Approximate values from a learned model.

Compound	Symmetry	System	Method	Remark	Result
Ta₂Ni/Si(001) contact, with segregated Ge	-	-	ML-r²SCAN with HSE06 band edges	this method failed a lab check	barrier height Φ_Bn 0.5 eV
Nb3V3Sb2	Pmm2	-	ML-r²SCAN+rVV10	-	ΔE_f -0.3 eV per atom
(121) Al5 Pd3 Y2 surface	Ibam	-	ML-DFT (r2SCAN)	-	work function Φ 3.9 eV
C6 Cr6 Ge1 Nb5	P3̄m1	-	ML-DFT-PBEsol	-	shear modulus 126 GPa
amorphous Si51Mg27Ti11Mn11 oxide	-	-	ML-r²SCAN+rVV10	a learned potential made the glass	density (d) 3.0 g/cm³
TiN(100) (Fm3̄m) on top of MnTiO₃(0001) (R3̄)	-	-	ML-r²SCAN+rVV10 with HSE06 band edges	this method failed a lab check	barrier height Φ_Bn 0.7 eV
rubidium hexafluoroplatinate(IV) (Rb₂PtF₆)	P3̄m1	-	ML-DFT (r2SCAN)	-	static dielectric constant 5.4
(010) Ca1 Hg2 S1 Te2 surface	Cmc2₁	-	ML-r²SCAN+rVV10	-	surface energy γ 0.3 J m-2
Nb2AlC on AlGaN2(0001)	-	-	ML-r²SCAN with HSE06 band edges	this method failed a lab check	barrier height Φ_Bn 1.6 eV
LiAlSi2O6	C2/c	Ti on Al's site	ML-DD-RSH-CAM	further charges may be stable	E(+1/0) - E_VBM 4.9 eV
(102) Al3 O7 Ta1 surface	P4₂/mnm	-	ML-DFT (r2SCAN)	-	E_vac − E_VBM 7.4 eV
Se(101̄0) (P3₁21)/Bi₂Te₂Se(0001) (R3̄m)	-	-	ML-r²SCAN+rVV10 with HSE06 band edges	-	hole barrier from the film into the substrate 0.0 eV
In4 Rb5 Sn1	I4/m	-	ML-r²SCAN+rVV10	-	predicted E_gap 0.0 eV
(411) Ba12 Ir4 Sr1 surface	Im3̄	-	ML-r²SCAN+rVV10	-	surface energy γ 0.4 J m-2
Ca1 Mg2 Zn3	P6₃/mmc	-	ML-DFT (r2SCAN)	-	plasma energy ħω_p 5.2 eV
Hf5 N7 Na2 Ti1	R3̄m	-	ML-DFT (r2SCAN)	-	ΔE_f -1.7 eV per atom
Rh₂Sb/SiGe(110) contact	-	-	ML-r²SCAN with HSE06 band edges	this method failed a lab check	barrier height Φ_Bn 0.7 eV
glassy Si₀.₃₇Mg₀.₃₂Al₀.₂₄Sc₀.₀₇O₁.₅₂₅	-	-	ML-DFT (r2SCAN)	a learned potential made the glass	energy of formation -3.0 eV per atom
Ge2Si3As	R-3m	Mo on As's site	ML-r²SCAN with HSE06 band edges	further charges may be stable	E(+1/0) - E_VBM 0.1 eV
bilayer MgBi₂O₄	-	-	ML-r²SCAN+rVV10	this method failed a lab check	work of separation W_sep 0.40 J m-2
SrTiO₃–Ba₀.₅Pb₀.₅Hf₀.₇₅Ti₀.₂₅O₃ heterointerface on a (001) SrTiO₃ substrate	-	-	an ML model of a dielectric-dependent hybrid with spin–orbit coupling	this method failed a lab check	hole barrier from the first layer into the second layer -0.5 eV
a-SiO₂/NbO_x/a-HfO₂ (3.6×10¹⁴ Nb atoms/cm² in the interlayer)	-	-	ML-DFT (r2SCAN)	a learned potential made the glass; this method failed a lab check; the HfO2 is largely crystalline	threshold-voltage change (ΔV_TH) -0.24 V
glassy Al₀.₇₈Y₀.₂₂O₁.₅	-	-	ML-r²SCAN+rVV10	a learned potential made the glass	formation energy E_f -3.4 eV per atom
Ag3 Cl12 Cr1 Li4 Ni1	R3m	-	ML-r²SCAN+U+rVV10	-	conduction-band effective mass 9 m0
Ag1 O9 P3 Sr1	P2₁2₁2₁	-	ML-DFT (r2SCAN)	-	static dielectric constant 7
Rb4U3InCo6O21	P-1	-	ML-DFT (r2SCAN)	-	average LTC at 300 K excluding isotope scattering, from r2SCAN Boltzmann transport calculations 2.1 W m-1 K-1
Bi(0001) on CdF2(111) (fluorite structure)	-	-	ML-r²SCAN+rVV10 with HSE06 band edges	-	barrier height Φ_Bn 0.5 eV
Cu3 Pa1	Pm3̄m	-	ML-DFT (r2SCAN)	-	shear modulus 35 GPa
Mg-doped Ag at 800 K	-	-	ML-DFT (r2SCAN)	-	grain boundary segregation free energy -0.1 eV
glassy As₄₄S₅₆	-	-	ML-r²SCAN+rVV10	a learned potential made the glass	Young's modulus 15 GPa
C₁₆H₁₄INS	P1̄	-	ML-r²SCAN+rVV10	-	conduction-band effective mass 6 m0
Ni2VPd4	Imma	-	ML-hybrid DFT (HSE06)	-	predicted E_gap 0.0 eV